# A fitted model's guesses for materials that may not exist (not calculations)

an ML model of a learned potential run on amorphous Si24.3Al8.8La2.1O64.9 finished: volumetric mass density = 2.56 g/cm³